Approximate values: calculated results with some random noise added.

Here the interfacial work of separation for CrCl₃(0001) [R3̄]/InGa₃N₄(010) [Cm] [wurtzite (11-20)] is given by approximate r²SCAN+rVV10 as 0.28 J m⁻².
If approximate HSE06 is used for a N-for-Se substitution next to a N-for-Se substitution in zincblende zinc selenide (F4̄3m, #216) (remark: the host may rearrange around N_Se–N_Se(+2)), the resulting trap depth E_c − E_t (+3/+2) is 2.0 eV.
The highest saddle-point energy for solute jumps that approximate r2SCAN assigns to V_Al-mediated Fe_Al diffusion in Al₂O₃ (alumina) (C2/m, #12, θ-phase, q = -3, unpaired electrons: 5) is about 2.18 eV.
In this work, the trap level E_t − E_v (+1/0) for a F-for-O substitution next to a La-for-Hf substitution in hafnon (hafnium silicate) at the approximate PBE0 level is 0.8 eV.
Result for P_N at the In₀.₂₅Ga₀.₇₅N/GaN(0001) interface (0.71·10¹⁴ at./cm²), approximate r2SCAN level, change in the band discontinuities ΔE_v and ΔE_c (In₀.₂₅Ga₀.₇₅N minus GaN): about 0.0 eV.
Within the approximate r2SCAN approximation, the association energy for Hf_Ga• + V_Ga× -> (Hf_Ga-V_Ga)• (positive = bound) for a Hf-for-Ga substitution next to a Ga-site vacancy in beta-gallium oxide (C2/m, #12) (remark: the host may rearrange around Hf_Ga–v_Ga(+1); Hf_Ga–v_Ga can rearrange into a lower defect; v_Ga can rearrange into a lower defect) takes the value 0.2 eV.
The approximate r2SCAN three-dimensional migration energy for V_Ge-mediated O_Ge diffusion in Ge (germanium) (Fd3̄m, #227, diamond-cubic, q = 0) (remark: At the lowest form or the saddle a carrier is only weakly bound, and spreads over much of the supercell) is 1.51 eV.
The predicted E_c(top layer) - E_c(bottom layer) for the MoₓW₁₋ₓSe₂ (x = 0.5)/PtSe₂ vdW heterojunction, using approximate r²SCAN+rVV10 with HSE06 band edges, is about -0.2 eV.
With approximate HSE06, the migration energy (E_m) parallel to [1 0 1] for Sbᵢ migration in ZrO₂ (zirconia) (P2₁/c, #14, monoclinic, q = +5) (remark: r2SCAN's barrier changed by -0.31 eV from the smaller supercell to the larger, so it may not be converged in the cell's size) is 2.02 eV.
For crystalline IrRu/a-ZrO₂, with 2 interfacial O atoms per nm² (remark: a learned potential made the glass), approximate r2SCAN gives the unrelaxed work of separation as about 1.99 J m⁻².
For Y-doped Pd at 750 K, the free energy of grain boundary segregation expected from approximate r2SCAN is about -0.27 eV.
Next is Ge vacancy in diamond-cubic Ge (Fd-3m), where approximate HSE06 puts the trap level E_t − E_v (-2/-3) at about 0.05 eV.
We consider B in place of Ge or Si at the interface of Si0.5Ge0.5 on Si(001) (1.69×10¹⁴ per cm²) (remark: the alloy is an ordered stand-in), for which the approximate HSE06 segregation energy from bulk Si₀.₅Ge₀.₅ is about 0.2 eV.
